ML estimates for real and hypothetical materials (not calculations).

When GaMg₄Ca in Pmma, No. 51 is calculated with ML-DFT (r2SCAN), the E_f is -0.16 eV/atom.